Surrogate-model predictions

monoclinic hafnium oxide [P2$_{1}$/c], lutetium incorporated on the hafnium sublattice next to aluminum incorporated on the hafnium sublattice | ML-estimated HSE06 (remark: shallow levels aren't counted) | transition level above valence band (0/-2): 1.43 eV
beta-gallium oxide [C2/m], interstitial oxygen next to an interstitial fluorine atom | surrogate HSE06 (remark: shallow levels aren't counted) | transition level above valence band (0/-1): 1.96 eV